A machine-learned model estimated all of the following values to approximate the stated functional; they are not calculations or measurements. Some random noise has been added.

For reference, the estimated r2SCAN+rVV10 impurity-modified work of separation for B-terminated ReB$_2$ (0001) (rhenium diboride structure) covered first with 2.0 atoms of hydrogen per square nanometre and then with Au (111) (remark: this method has passed no lab check, and failed one on pairs that react) is 1.3 J/m².
The estimated DFT-r2SCAN value of the work of separation for an interface holding carbon at a coverage of 0.38 ML between In (101) and Hf-terminated HfB$_2$ (0001) (aluminium diboride structure) (remark: not checked against measurements) is about 2.35 J/m².
The estimated r2SCAN+rVV10 result for the relaxed work of adhesion of an overlayer of Fe (110) on TiN (001) (rock salt structure) with 3.7 atoms of oxygen per square nanometre at the buried interface (remark: this method has passed no lab check, and failed one on pairs that react) is 1.7 J/m².
Estimated DFT-r2SCAN puts the relaxed work of separation (cost per unit area of detaching the film, with the impurity on the more favourable face) for a film of Cu (111) on RuO$_2$ (110) (rutile structure) with 7.7 atoms/nm² of carbon at the interface (remark: not checked against measurements) at 1.8 J/m².
Evaluating the relaxed work of separation (cost per unit area of detaching the film, with the impurity on the more favourable face) for In (101) on Al-terminated V$_2$AlC (0001) (211 MAX structure) with 4.6e14 atoms/cm² of fluorine where the two meet (remark: this method has passed no lab check, and failed one on pairs that react) with estimated r2SCAN+rVV10 gives about 1.27 J/m².
This section concerns the interface between Pb (001) and LiNbO$_3$ (11-20) (lithium niobate structure) containing 7.3 atoms/nm² of chlorine (remark: this method failed a lab check: a work of adhesion's change between two substrates), whose impurity-modified work of separation in estimated r2SCAN+rVV10 is 0.54 J/m².
If you need the work of separation (relaxed, with the impurity staying on whichever surface gives the lower energy) for Li (110) bonded to B-terminated TiB$_2$ (0001) (aluminium diboride structure) with a sheet density of 2.5e14 titanium atoms per cm² in between (remark: this method has passed no lab check, and failed one on pairs that react), estimated r2SCAN+rVV10 gives 3.7 J/m².
Note on Rh (111) deposited over an amount of silicon equivalent to 0.85 ML on In$_2$O$_3$ (0001) (corundum structure) (remark: not checked against measurements): relaxed work of separation with estimated DFT-r2SCAN is 1.48 J/m².
The estimated DFT-r2SCAN result for the work of separation (relaxed separated slabs minus the joined interface, per unit area, with the impurity on its preferred side) of the Pd (001)/YTaO$_4$ (010) (M′-fergusonite structure) stack with 1.3e15 atoms/cm² of chlorine between the layers (remark: not checked against measurements) is 0.1 J/m².
For an overlayer of In (101) on Al$_2$O$_3$ (100) (β-gallia structure) with a sheet density of 2.3e14 chlorine atoms per cm² at the buried interface (remark: this method failed a lab check: a work of adhesion's change between two substrates), the work of separation (relaxed separated slabs minus the joined interface, per unit area, with the impurity on its preferred side) expected from estimated r2SCAN+rVV10 is about 0.4 J/m².
